These calculated values have been blurred a little, so none is exact

rutile GeO2, +2 state of Ca on interstitial sites / approximate r2SCAN / energy barrier for diffusion (excluding formation) (along [0 0 1]): 0.39 eV
germanium, As interstitial carrying total charge +1 / approximate r2SCAN / migration enthalpy (in all three dimensions): 0.65 eV
SnO2 [P42/mnm], +2 state of S_O + V_O complex, rutile / approximate r2SCAN / activation energy for migration (along [0 0 1]): 2.68 eV
rock-salt magnesium monoxide [Fm-3m], interstitial vanadium diffusion, q = +3, unpaired electrons: 2 / approximate r2SCAN (remark: In r2SCAN a form with the displaced host atom further from the guest, or the host further rearranged, lies up to 0.7 eV below the lowest compact form) / barrier to long-range migration in three dimensions: 0.52 eV
TiO2, Cu on interstitial sites, q = +2, rutile, unpaired electrons: 1 / approximate HSE06 / hopping barrier for long-range diffusion (along [0 0 1]): 0 eV